The ML-estimated Debye characteristic temperature of Eu3MnGe5 at room temperature is 230 kelvins.